Estimated by a model fitted to DFT

estimated r²SCAN+rVV10 predicts that the Ru(0001)/MgH2(110) interface (remark: this method failed a lab check: work of separation) has a work of separation of 2.13 J/m².
estimated r²SCAN+rVV10 gives the WC(10-10)/Gd3BiO3(20-1) interface (remark: this method failed a lab check: work of separation) a work of separation of 2.52 J/m².
estimated r²SCAN+rVV10 gives the Bi3Se4(0001)/TiRu(111) interface a work of separation of 2.45 J/m².
estimated r²SCAN+rVV10 gives the InAs(110)/IrF3(10-14) interface a work of separation of 2.33 J/m².
estimated r²SCAN+rVV10 predicts that the Pt(110)/Ti3AlN(110) interface has a work of separation of 7.53 J/m².
estimated r²SCAN+rVV10 predicts that the TiSi2(001) (Cmcm)/MgMoO4(110) interface (remark: this method failed a lab check: work of separation) has a work of separation of 0.59 J/m².
estimated r²SCAN+rVV10 gives the Pt2Si3(0001)/TaAs(001) interface a work of separation of 4.05 J/m².
estimated r²SCAN+rVV10 predicts that a NiAl(110) coating on Ta2Si(101) (remark: this method has passed no lab check, and failed one on pairs that react) has a work of separation of 3.62 J/m².
estimated r²SCAN+rVV10 predicts that the La2Zr2O7(110)/La2Hf2O7(110) interface has a work of separation of 2.36 J/m².
estimated r²SCAN+rVV10 gives the RuAl(111)/Cs2PbCl6(110) interface (remark: this method failed a lab check: work of separation) a work of separation of 1.63 J/m².
estimated r²SCAN+rVV10 gives the Y2C(0001)/hexagonal GaN(0001)A interface (remark: this method failed a lab check: work of separation) a work of separation of 3.73 J/m².
estimated r²SCAN+rVV10 gives the Nb(110)/Mo5Si3(101) interface a work of separation of 4.49 J/m².
estimated r²SCAN+rVV10 gives the Zr3Al3C5(0001)/TaRu(110) interface a work of separation of 3.47 J/m².
estimated r²SCAN+rVV10 gives P-31m Ta2N(11-2-1) on Pnma GeSe(100) (remark: this method failed a lab check: work of separation) a work of separation of 2 J/m².
estimated r²SCAN+rVV10 gives the CdP2(010)/BaBr2(100) interface a work of separation of 0.65 J/m².
estimated r²SCAN+rVV10 gives the Ag(110)/BaH2(100) interface (remark: this method failed a lab check: work of separation) a work of separation of 1.23 J/m².
estimated r²SCAN+rVV10 gives the BaMoO3(100)/HfGe2(010) interface a work of separation of 2.87 J/m².
estimated r²SCAN+rVV10 gives the Nb2Se(001)/MgCu2(100) interface a work of separation of 1.47 J/m².
estimated r²SCAN+rVV10 gives the SnSe(100) (Pnma)/KBiS2(10-14) interface a work of separation of 0.38 J/m².
estimated r²SCAN+rVV10 gives the SrNbO3(100)/P(010) interface (remark: this method failed a lab check: work of separation) a work of separation of 1.32 J/m².
estimated r²SCAN+rVV10 predicts that the InPO4(010)/triclinic HfZrO4(101) [baddeleyite (-101)] interface has a work of separation of 1.96 J/m².
estimated r²SCAN+rVV10 gives the Y2BiO2(103)/trigonal La2O3(01-11) interface (remark: this method failed a lab check: work of separation) a work of separation of 1.12 J/m².
estimated r²SCAN+rVV10 gives the CuAu(110)/CuInO2(01-12) interface (remark: this method failed a lab check: work of separation) a work of separation of 1.4 J/m².
estimated r²SCAN+rVV10 gives the NiSi(001)/rhombohedral LaAlO3(10-14) interface (remark: this method failed a lab check: work of separation) a work of separation of 1.58 J/m².
estimated r²SCAN+rVV10 gives the TaO2(110)/Nd(0001) interface a work of separation of 2.41 J/m².
estimated r²SCAN+rVV10 predicts that the Ta2AlC(0001)/InTe(100) interface has a work of separation of 2.57 J/m².
estimated r²SCAN+rVV10 predicts that the Cu2CdGeTe4(110)/InAs(110) interface has a work of separation of 0.73 J/m².
estimated r²SCAN+rVV10 gives the TiH2(101)/AlSb(100) interface (remark: this method failed a lab check: work of separation) a work of separation of 1.09 J/m².
estimated r²SCAN+rVV10 gives the V3Si(100)/MgTa2O6(100) interface (remark: this method failed a lab check: work of separation) a work of separation of 2.19 J/m².
estimated r²SCAN+rVV10 gives the Pb2OClF(010)/LiCoO2(10-14) interface a work of separation of 0.53 J/m².
estimated r²SCAN+rVV10 predicts that the ZrRh3(100)/PtGe2(101) interface has a work of separation of 3.81 J/m².
estimated r²SCAN+rVV10 gives Pm-3m TiIr3(100) on C2/m Hf2Te(001) a work of separation of 2.81 J/m².